A fitted model's guesses for known or invented materials (not simulated directly)

Q: What does ML-HSEsol give for tetragonal LuCuThS4 (space group P4_122)?
A: The predicted band gap is 2.21 eV.

Q: What does ML-r2SCAN+rVV10 with HSE06 band edges give for a S vacancy (VS) in monoclinic yttrium oxysulfate (Y2O2(SO4)) (space group C2/c) (growth conditions giving the lowest defect formation energy) (remark: further charges may be stable)?
A: The E_form (EF at midgap) is 3.65 eV.

Q: What does ML-DFT-HSE06 give for tetragonal mercury selenide (HgSe) (space group P4_3)?
A: The high-frequency dielectric constant ε∞ is 8.8.

Task: estimate the ML-r2SCAN+rVV10 result for tetragonal Ge7ReTe16 (space group I-4).
Answer: shear modulus 11.4 GPa